formula	space group	case	functional	remark	result
cubic Li2S(110) covered by hexagonal Cr2AlC(10-10)	-	-	ML-r2SCAN+rVV10 with HSE06 band edges	this method failed a lab check	Schottky barrier to the conduction band 1.56 eV
amorphous W42Si41Ta17 oxide	-	-	ML-r2SCAN+rVV10	a learned potential made the glass	density 4.55 g cm⁻³
tetragonal Na5Tb4Si4O16H	I-4	Na_Tb + Tb_Na antisite pair, charge: 0	ML-r2SCAN	-	ΔE for site exchange of a nearby atom pair 1.11 eV
GdTaO4	P-1	-	ML-r2SCAN	-	ε_inf 4.54
rhombohedral AcCd2GeBr2F8 (0001)	R32	-	ML-r2SCAN+rVV10	-	VBM depth below vacuum 6.59 eV
ScAl3N4	Cm	Sc migration by the vacancy mechanism, charge: 3, path: the easiest	ML-r2SCAN on a learned potential's paths	-	migration energy ΔEm 1.36 eV
amorphous Sr67Y33 at 2.586 g/cm³	-	-	ML-r2SCAN	a learned potential made the glass	static relative permittivity εr 15.0
Au(001) on rock salt-structured SrO(110)	-	-	ML-r2SCAN+rVV10 with HSE06 band edges	-	Schottky barrier to the conduction band 2.43 eV
Ag16BeGa8Al7Te32	I-4	-	ML-r2SCAN+rVV10	-	ΔHf -0.32 eV/atom
Sr2Ni(PO4)2	P-1	-	ML-HSE06	-	predicted bandgap 5.09 eV
hexagonal Hf2NiAl3	P63/mmc	Al_Ni + Ni_Al antisite pair, charge: 0	ML-r2SCAN	-	ΔE for site exchange of a nearby atom pair 0.88 eV
trigonal BaCaMgBr6	P-31c	-	ML-HSE06	-	predicted bandgap 5.70 eV
monoclinic FrFeF3	C2/c	T/K = 300	ML-r2SCAN+U	-	isotopically pure κph 1.71 W/(m·K)
orthorhombic WZn2	Cmcm	-	ML-r2SCAN	-	plasma energy ħω_p 4.27 eV
TiGa3/AlGaAs2(110)	-	-	ML-r2SCAN	-	interfacial energy γ 1.08 J/m²
orthorhombic ScCoZn2	Cmcm	-	ML-r2SCAN	-	bulk modulus B 97 GPa